W2HoS is described by an ML-estimated hardness of 9.1 GPa.